Surrogate-model predictions for materials that may not exist (not calculations):

We ran ML-r2SCAN on the (105) surface of CsLa2Ni4As4O2 in I4/mmm and found that its work function is 3.38 eV.
When Co3Sc3BaSeO7 in Cmmm is calculated with ML-HSE06, the estimated band gap is 2.53 eV.
We ran an ML model of the study of adsorption in HSE06 (starting from r2SCAN's structures) on Nb8Sc10Zr2C13 (010) in Pc and found that its adsorption energy of O by HSE06 is -3.27 eV.
We ran ML-r2SCAN on Pd2La in Fd-3m and found that its phonon-limited resistivity at 300 K is 30.2 μΩ cm.
We ran ML-r2SCAN on a Va_Al⁰ center in Al4Ir5Sc in P4/mmm (Al-rich chemical potentials) and found that its defect formation energy is 2.60 eV.
When cubic BeS(110) with a tetragonal Zr3Ge(110) overlayer is calculated with ML-r2SCAN+rVV10 with HSE06 band edges (remark: this method failed a lab check), the electron barrier is 1.17 eV.
When Li17NiTa18O36 in P-3m1 is calculated with ML-HSEsol, the energy of formation is -2.46 eV/atom.
When I-42d CuAlS2(101) on Fm-3m K2Te(110) is calculated with ML-r2SCAN+rVV10 with HSE06 band edges, the valence offset (film less substrate) is 0.08 eV.
We ran ML-r2SCAN on Hf3GeO8 in P2 (T = 300 K) and found that its isotopically pure lattice thermal conductivity is 5.8 W/(m K).
We ran ML-r2SCAN on the ZnO(0001)/ScB2 interface and found that its interface energy is -4.28 J/m².
We ran ML-HSE06 on Lu3Mg2O6 in I-43m and found that its estimated band gap is 0.45 eV.
When cubic Li2Se(111) with a TaN(10-10) [P-62m] overlayer, fit 2 is calculated with ML-r2SCAN+rVV10 with HSE06 band edges (remark: this method failed a lab check), the electron barrier is 1.07 eV.